Estimated by a model fitted to DFT

With surrogate r2SCAN+rVV10, we obtain for L12 ScRh3(111) grown on hexagonal YB2(11-20) a work of separation of 3.65 J/m². Calculations on α-Th(110) grown on scheelite-type ZrGeO4(001) with surrogate r2SCAN+rVV10 (remark: this method failed a lab check: work of separation) yield a work of separation of 2.48 J/m².